Surrogate-model predictions

ordered Hf₀.₅Zr₀.₅O₂ (space group Pc, no. 7), zirconium divacancy (V(Zr)–V(Zr)), alloy with ordered site occupancy | ML-DFT-HSE06 | binding energy (positive if they attract) (between neutral defects): 1.46 eV
Ge (space group Fd-3m), Co migration by the vacancy mechanism, diamond-cubic, on Ge's site, paired with a vacancy of Ge, charge -1 | ML-estimated DFT-r2SCAN | migration barrier: 0.98 eV
rutile SnO2 (space group P42/mnm), Mg on Sn's site next to Si on O's site | ML-DFT-HSE06 (remark: shallow levels aren't counted) | transition level above valence band (+2/0): 2.45 eV
fluorite-type CaF₂ (space group Fm3̄m, no. 225), S interstitial migration, charge state +2 | ML-estimated DFT-r2SCAN | migration barrier: 1.2 eV
α-Al₂O₃ (space group R3̄c, no. 167), Zn-Fe pair (Zn(Al)–Fe(Al)) | ML-predicted DFT-HSE06 | binding energy (positive if they attract) (Fe_Al(0) + Zn_Al(-1) → Fe_Al–Zn_Al(-1)): 0.13 eV
Si, Cr-P pair (Crᵢ–P(Si)) | estimated DFT-HSE06 (remark: shallow levels aren't counted) | transition level above valence band (+1/0): 1.11 eV
h-BN (space group P63/mmc), F on N's site next to Zn on B's site | ML-estimated DFT-HSE06 | binding energy (positive if they attract) (Fermi level at mid-gap): 4.04 eV
zinc-blende SZn (space group F4̄3m, no. 216), Li interstitial migration, charge state +1 | surrogate DFT-r2SCAN | migration barrier: 0.58 eV
baddeleyite-type HfO₂, vacancy-Lu pair (V(Hf)–Lu(Hf)) | surrogate DFT-HSE06 | binding energy (positive if they attract) (Lu_Hf(-1) + v_Hf(0) → Lu_Hf–v_Hf(-1)): 0.25 eV
AlAs, Cl-C pair (Clᵢ–C(As)) | estimated DFT-HSE06 | binding energy (positive if they attract) (C_As(-1) + Cl_i(+1) → C_As–Cl_i(0)): 1 eV
monoclinic Ga₂O₃, Be-S pair (Beᵢ–S(O)) | ML-estimated DFT-HSE06 | binding energy (positive if they attract) (between neutral defects): 0.09 eV
zinc-blende GaAs (space group F-43m), F on As's site next to interstitial Fe | ML-DFT-HSE06 (remark: shallow levels aren't counted) | transition level above valence band (+1/0): 0.65 eV
monoclinic O₂Zr (space group P2₁/c, no. 14), Co-Na pair (Coᵢ–Na(Zr)) | estimated DFT-HSE06 | binding energy (positive if they attract) (Na_Zr(-3) + Co_i(+2) → Na_Zr–Co_i(-1)): 2.01 eV
GaN, Br-Be pair (Br(N)–Be(Ga)) | estimated DFT-HSE06 | binding energy (positive if they attract) (Be_Ga(-1) + Br_N(+2) → Be_Ga–Br_N(+1)): 2.01 eV
WSe2 (space group P63/mmc), P migration by the interstitial mechanism, bulk 2H, charge -1 | ML-predicted DFT-r2SCAN | migration barrier: 1.23 eV
α-quartz O₂Si (space group P3₂21, no. 154), Ga interstitial migration, charge state 0 | ML-predicted DFT-r2SCAN | migration barrier: 0.55 eV
hexagonal La₂O₃ (space group P3̄m1, no. 164), C-C pair (Cᵢ–Cᵢ) | ML-estimated DFT-HSE06 (remark: shallow levels aren't counted) | transition level above valence band (0/-2): 3.82 eV
bixbyite O₃Sc₂ (space group Ia3̄, no. 206), Lu interstitial migration, charge state +3 | surrogate DFT-HSE06 | migration barrier: 2.2 eV
TeZn, W interstitial migration, charge state +1 | ML-DFT-r2SCAN | migration barrier: 1.06 eV
zinc-blende CdTe (space group F-43m), Mg on Cd's site next to Ti on Cd's site | ML-DFT-HSE06 | binding energy (positive if they attract) (Fermi level at the valence band's top): 0.03 eV
InP, K-C pair (K(In)–C(In)) | estimated DFT-HSE06 | binding energy (positive if they attract) (C_In(+1) + K_In(-1) → C_In–K_In(0)): 1.32 eV
zinc-blende SiGe (space group F-43m), Au on Ge's site next to interstitial F, an ordered alloy | estimated DFT-HSE06 (remark: shallow levels aren't counted) | transition level above valence band (0/-1): 0.57 eV
WC-type NTa (space group P6̄m2, no. 187), vacancy-assisted diffusion of substitutional Ag on N sites | ML-estimated DFT-r2SCAN | migration barrier: 4.34 eV
4H-CSi, Zn-Sc pair (Zn(Si)–Sc(Si)) | estimated DFT-HSE06 | binding energy (positive if they attract) (Fermi level at the conduction band's bottom): -0.9 eV